Approximate values: calculated results with some random noise added.

For the binding energy (neutral defects, positive means attraction) of La on Hf's site next to interstitial F in monoclinic HfO2 (P21/c) (remark: the host may rearrange around La_Hf–F_i(0); the host may rearrange around F_i(0); F_i can rearrange into a lower defect), approximate HSE06 yields 2.7 eV.
If you need the binding energy (neutral defects, positive means attraction) for a zirconium–aluminum defect pair (Zr(La)–Al(La)) in A-type lanthanum(III) oxide (remark: a level of Zr_La(0) may be missing), approximate HSE06 gives about 0.29 eV.
In approximate HSE06, the binding energy (neutral defects, positive means attraction) associated with Ta on Hf's site next to interstitial H in monoclinic HfO2 (P21/c) is 2.57 eV.
If approximate HSE06 is used for As on Ga's site next to Se on As's site in zinc-blende GaAs (F-43m), the resulting binding energy (neutral defects, positive means attraction) is about 0.62 eV.
Note on a lithium–zinc defect pair (Li(i)–Zn(Ga)) in beta-gallia: binding energy (neutral defects, positive means attraction) with approximate HSE06 is about 4.04 eV.
For a magnesium–lanthanum defect pair (Mg(Hf)–La(Hf)) in hafnium dioxide (Pca21) (remark: the host may rearrange around Mg_Hf(0)), the binding energy (neutral defects, positive means attraction) at the approximate HSE06 level of theory is 1.1 eV.
At the approximate HSE06 level, the binding energy (neutral defects, positive means attraction) for a vacancy of O next to interstitial H in monoclinic HfO2 (P21/c) (remark: the atom fills the vacancy) is 3.1 eV.
Modelling a gallium–phosphorus defect pair (Ga(i)–P(N)) in wurtzite gallium(III) nitride with approximate HSE06, one finds that the binding energy (neutral defects, positive means attraction) is about 0.7 eV.
In the case of a lanthanum–indium defect pair (La(Hf)–In(Hf)) in monoclinic hafnium dioxide (remark: the host may rearrange around In_Hf–La_Hf(0)), the binding energy (neutral defects, positive means attraction) from approximate HSE06 is 1.04 eV.
Our approximate HSE06 estimate of the binding energy (neutral defects, positive means attraction) for a phosphorus–nitrogen defect pair (P(Si)–N(C)) in 4H-silicon carbide is 1.34 eV.
